Output of a DFT surrogate for known or invented materials (not calculations).

ML-r2SCAN+rVV10 with HSE06 band edges run on TbHg (110) [Pm-3m]/GeS (100) [Pnma] interface (remark: this method failed a lab check; 4f levels left out) finished: hole barrier = 1.10 eV
ML-r2SCAN+rVV10 with HSE06 band edges run on Ca (100) [Fm-3m]/Li3TaO4 (001) [C2/c] interface (remark: this method failed a lab check) finished: hole barrier = 5.41 eV
ML-r2SCAN+rVV10 with HSE06 band edges run on NbAu2 (10-10) [P6/mmm]/BN (110) [F-43m] interface (remark: this method failed a lab check) finished: hole barrier = 2.96 eV
ML-r2SCAN+rVV10 with HSE06 band edges run on W2C (010) [Pbcn]/BP (110) [F-43m] interface (remark: this method failed a lab check) finished: hole barrier = 0.68 eV
ML-r2SCAN+rVV10 with HSE06 band edges run on P63/mmc Ti2AlC(0001) on P-3m1 Nd2O2S(0001) (remark: this method failed a lab check; 4f levels left out) finished: hole barrier = 3.46 eV
ML-r2SCAN+rVV10 with HSE06 band edges run on P63/mcm Zr5Si3(0001) on Fd-3m Lu2Ti2O7(110) (remark: this method failed a lab check) finished: hole barrier = 3.85 eV
ML-r2SCAN+rVV10 with HSE06 band edges run on Co2MnSi (110) [Fm-3m]/PbSe (100) [Fm-3m] interface (remark: this method failed a lab check) finished: hole barrier = 0.49 eV
ML-r2SCAN+rVV10 with HSE06 band edges run on Ir2Si (010) [Pnma]/Ca2ZnN2 (001) [I4/mmm] interface (remark: this method failed a lab check) finished: hole barrier = 0.79 eV
ML-r2SCAN+rVV10 with HSE06 band edges run on P4/mmm MnIr(110) on P41212 MgAs4(103) (remark: this method failed a lab check) finished: hole barrier = 0.59 eV
ML-r2SCAN+rVV10 with HSE06 band edges run on Fd-3m LuIr2(110) on Cc Cu2SiSe3(010) (remark: this method failed a lab check) finished: hole barrier = 0.79 eV
ML-r2SCAN+rVV10 with HSE06 band edges run on Fm-3m Co2MnSi(110) on Pnma Sb2S3(100) (remark: this method failed a lab check) finished: hole barrier = 1.12 eV
ML-r2SCAN+rVV10 with HSE06 band edges run on ThP (100) [Fm-3m]/ZnSe (110) [F-43m] interface (remark: this method failed a lab check) finished: hole barrier = 1.74 eV
ML-r2SCAN+rVV10 with HSE06 band edges run on HfTe3 (001) [P2_1/m]/GaSb (100) [F-43m] interface (remark: this method failed a lab check) finished: hole barrier = -0.26 eV
ML-r2SCAN+rVV10 with HSE06 band edges run on Pd4Se (100) [P-42_1c]/ZrSe2 (0001) [P-3m1] interface (remark: this method failed a lab check) finished: hole barrier = 0.63 eV
ML-r2SCAN+rVV10 with HSE06 band edges run on Pnma CoB(001) on Pbcn Rh2S3(100) (remark: this method failed a lab check) finished: hole barrier = 0.69 eV
ML-r2SCAN+rVV10 with HSE06 band edges run on YSi2 (10-10) [P6/mmm]/Al2O3 (100) [C2/m] interface (remark: this method failed a lab check) finished: hole barrier = 3.92 eV
ML-r2SCAN+rVV10 with HSE06 band edges run on NiSi2 (111) [Fm-3m]/Si3N4 (0001) [P6_3/m] interface (remark: this method failed a lab check) finished: hole barrier = 1.87 eV
ML-r2SCAN+rVV10 with HSE06 band edges run on Pm-3m TaIr3(111) on R3c BiAlO3(11-20) (remark: this method failed a lab check) finished: hole barrier = 2.58 eV
ML-r2SCAN+rVV10 with HSE06 band edges run on Ti (10-10) [P6_3/mmc]/MnPS3 (001) [C2/m] interface (remark: this method failed a lab check) finished: hole barrier = 1.71 eV
ML-r2SCAN+rVV10 with HSE06 band edges run on Pnnm CrB4(001) on Pna21 ZnSiN2(100) (remark: this method failed a lab check) finished: hole barrier = 2.75 eV
ML-r2SCAN+rVV10 with HSE06 band edges run on YGe (001) [Cmcm]/AgAlSe2 (101) [I-42d] interface (remark: this method failed a lab check) finished: hole barrier = 1.79 eV
ML-r2SCAN+rVV10 with HSE06 band edges run on NiSi2 (111) [Fm-3m]/CdS (110) [F-43m] interface (remark: this method failed a lab check) finished: hole barrier = 1.93 eV
ML-r2SCAN+rVV10 with HSE06 band edges run on Ag2F (01-11) [P-3m1]/Sb2Se3 (100) [Pnma] interface (remark: this method failed a lab check) finished: hole barrier = 1.13 eV
ML-r2SCAN+rVV10 with HSE06 band edges run on Y2C (0001) [R-3m]/AlN (10-10) [P6_3mc] interface (remark: this method failed a lab check) finished: hole barrier = 3.35 eV
ML-r2SCAN+rVV10 with HSE06 band edges run on P4/nmm CuMnAs(001) on Fm-3m K2O(111) (remark: this method failed a lab check) finished: hole barrier = 0.71 eV
ML-r2SCAN+rVV10 with HSE06 band edges run on NiGe (101) [Pnma]/AgInS2 (101) [I-42d] interface (remark: this method failed a lab check) finished: hole barrier = 1.18 eV
ML-r2SCAN+rVV10 with HSE06 band edges run on Fe (110) [Im-3m]/Y2SiO5 (10-1) [C2/c] interface (remark: this method failed a lab check) finished: hole barrier = 4.40 eV
ML-r2SCAN+rVV10 with HSE06 band edges run on Pd3Sn (100) [Pm-3m]/HfO2 (11-1) [P2_1/c] interface (remark: this method failed a lab check) finished: hole barrier = 3.34 eV
ML-r2SCAN+rVV10 with HSE06 band edges run on Fe (110) [Im-3m]/InGaSb2 (100) [P-4m2] [zincblende (110)] interface (remark: this method failed a lab check) finished: hole barrier = 0.29 eV
ML-r2SCAN+rVV10 with HSE06 band edges run on Al (100) [Fm-3m]/MgB7 (010) [Imma] interface (remark: this method failed a lab check) finished: hole barrier = 1.28 eV
ML-r2SCAN+rVV10 with HSE06 band edges run on Pbcn Mo2C(101) on P-6c2 BaTiSi3O9(11-20) (remark: this method failed a lab check) finished: hole barrier = 4.00 eV
ML-r2SCAN+rVV10 with HSE06 band edges run on NdGa2 (10-12) [P6/mmm]/TaVO5 (100) [Pnma] interface (remark: this method failed a lab check; 4f levels left out) finished: hole barrier = 3.45 eV